These calculated values have been blurred a little, so none is exact.

Applied to a missing zinc atom in ZnO, approximate hybrid DFT (HSE06) gives the transition level below conduction band (0/-1) as about 2.0 eV.
We consider Mg on Sc's site next to N on O's site in cubic Sc2O3 (Ia-3), for which the approximate hybrid DFT (HSE06) transition level below conduction band (-1/-2) is 2.34 eV.
In approximate hybrid DFT (HSE06), the transition level below conduction band (+6/+4) associated with a missing oxygen atom paired with nitrogen on the oxygen site in m-ZrO₂ (remark: N_O–v_O(+6) may not be converged) is 3.68 eV.
Result for a hydrogen interstitial paired with a missing zirconium atom in monoclinic ZrO₂ (P2₁/c) (remark: the host may rearrange around v_Zr–H_i(0)), approximate hybrid DFT (HSE06) level, transition level below conduction band (0/-3): about 3.36 eV.
In the approximate hybrid DFT (HSE06) description of a hydrogen interstitial paired with titanium on the hafnium site in monoclinic HfO₂ (P2₁/c), the transition level below conduction band (-2/-3) is -0.05 eV.
The predicted transition level below conduction band (+2/+1) for oxygen on the carbon site paired with magnesium on the silicon site in 4H-SiC (remark: at or just beyond a band edge in HSE06), using approximate hybrid DFT (HSE06), is 3.0 eV.
Result for C on O's site next to C on O's site in beta-Ga2O3 (C2/m), approximate hybrid DFT (HSE06) level, transition level below conduction band (+2/+1): about 1.49 eV.
The approximate hybrid DFT (HSE06) number for the transition level below conduction band (+2/0) of a nitrogen interstitial paired with a hydrogen interstitial in monoclinic HfO₂ (remark: H_i–N_i can rearrange into a lower defect) is 3.1 eV.
Property: transition level below conduction band (-1/-2); system: a missing tungsten atom paired with carbon on the sulfur site in 2H-WS₂ (P6₃/mmc); approximate hybrid DFT (HSE06) value: 0.64 eV.
Here the transition level below conduction band (+4/-1) for zinc on the gallium site paired with carbon on the nitrogen site in GaN is given by approximate hybrid DFT (HSE06) as 2.22 eV.
We consider strontium on the hafnium site paired with sulfur on the oxygen site in baddeleyite-type HfO₂ (remark: S_O–Sr_Hf(+4) may not be converged), for which the approximate hybrid DFT (HSE06) transition level below conduction band (+4/+2) is about 4.42 eV.
With approximate hybrid DFT (HSE06), the transition level below conduction band (+1/0) for silicon on the boron site paired with silicon on the boron site in BN (F4̄3m) is about 0.9 eV.
The short answer is that the approximate hybrid DFT (HSE06) transition level below conduction band (+1/0) for a hydrogen interstitial paired with the carbon self-interstitial in 4H-SiC is about 1.78 eV.
The entry for rhenium on the molybdenum site in 2H-MoS₂ (remark: the donor level of Re_Mo is probably too deep; at or just beyond a band edge in HSE06) records the approximate hybrid DFT (HSE06) transition level below conduction band (0/-1) as 0.3 eV.
We consider a missing oxygen atom paired with gallium on the zirconium site in m-ZrO₂, for which the approximate hybrid DFT (HSE06) transition level below conduction band (+2/+1) is 4.95 eV.
With approximate hybrid DFT (HSE06), the transition level below conduction band (-2/-3) for lithium on the gallium site paired with calcium on the gallium site in beta-Ga₂O₃ (C2/m) is 1.72 eV.
Our approximate hybrid DFT (HSE06) estimate of the transition level below conduction band (-2/-4) for tungsten on the hafnium site paired with scandium on the hafnium site in ordered Hf₀.₅Zr₀.₅O₂ (Pc, an ordered alloy) (remark: some electrons of Sc_Hf–W_Hf(-4) may be the host's own) is 1.02 eV.
